These calculated values have been blurred a little, so none is exact

According to approximate hybrid DFT (HSE06), Sc on Hf's site next to Sn on Hf's site in monoclinic HfO2 (space group P21/c) has a transition level below conduction band (0/-1) of 5.51 eV.